Machine-learning estimates, not calculations

Task: estimate the estimated r2SCAN+rVV10 result for Ta2C(01-11) [P-3m1] on an InPS4(100) [I-4] substrate (remark: this method failed a lab check: work of separation).
Answer: work of separation 2.43 J/m²

Q: What does estimated r2SCAN+rVV10 give for Cd(0001) in contact with rock salt-structured NaF(110) (remark: this method failed a lab check: a work of adhesion's change between two substrates)?
A: The work of separation is 0.45 J/m².

Q: What does estimated r2SCAN+rVV10 give for HfGe2(001) [Cmcm] on a Pd4S(100) [P-421c] substrate?
A: The work of separation is 3.62 J/m².

Q: What does estimated r2SCAN+rVV10 give for Mo2N(001) [I41/amd] on a NiGe(011) [Pnma] substrate?
A: The work of separation is 2.47 J/m².